Formula	Symmetry	Theory	Shear modulus [GPa]
AuOs2AgIn2Se2S6	P21/c	ML-r2SCAN	27.8
Th2IrP	Cm	ML-r2SCAN	36.2
Ga9Au2La3	Immm	ML-r2SCAN	44.3
Cr2FeSrBa4O12	Fmm2	ML-r2SCAN+U	49
Be12YSi	C2/m	ML-r2SCAN	126
VNb9O25	C2	ML-r2SCAN+U	69
ScIr6Ag3Ru	Pmm2	ML-r2SCAN	93
C16H10Br2F4Te6S2	P-1	ML-r2SCAN+rVV10	5.9
Pu2MnAgN2O2	Cm	ML-r2SCAN	44.3
AlCa3KN2Cl4	R-3m	ML-r2SCAN	20.7
ScOsZr2	Fm-3m	ML-r2SCAN	40.8
U3SbAs2N3	P4/nmm	ML-r2SCAN	52
K15W4O20	P-1	ML-r2SCAN+U	14.2
Er3Ni6Si2	Im-3m	ML-r2SCAN	79
Pd3Fe11InNb6La	Cm	ML-r2SCAN	57
CaGa2SiS6	P1	ML-r2SCAN+rVV10	18.3